Estimates for ideal, clean interfaces

According to estimated r2SCAN+rVV10, gallium(001)/germanium(100) (remark: this method failed a lab check: work of separation) has a W_sep of 1.33 J/m².

At the estimated r2SCAN+rVV10 level, iridium(001)/Ti-terminated pentatitanium trisilicide (0001) (remark: this method has passed no lab check, and failed one on pairs that react) shows a W_sep of 5.37 J/m².

At the estimated r2SCAN+rVV10 level, boron phosphide (110)/calcium zirconate (100) shows a W_sep of 1.78 J/m².

According to estimated r2SCAN+rVV10, platinum ditelluride (0001)/indium phosphide (111)A (remark: this method failed a lab check: work of separation) has a W_sep of 0.67 J/m².

At the estimated r2SCAN+rVV10 level, YbHg(110)/copper germanide (001) shows a W_sep of 2.29 J/m².

According to estimated r2SCAN+rVV10, vanadium dihydride (111)/sodium peroxide (0001) (remark: this method failed a lab check: work of separation) has a W_sep of 0.97 J/m².

According to estimated r2SCAN+rVV10, Fddd SrN6(001) on I4/mmm Ba2ZnN2(001) has a W_sep of 0.67 J/m².

At the estimated r2SCAN+rVV10 level, rhombohedral germanium telluride (11-20)/aluminum niobate (110) shows a W_sep of 0.5 J/m².